- Si4Ge2Pt3 (No. 139): ML-r2SCAN elastic constant C66 55.8 GPa
- Sr3Hf2Zn2SeN2 (P21/m): ML-r²SCAN+rVV10 elastic constant C66 38.7 GPa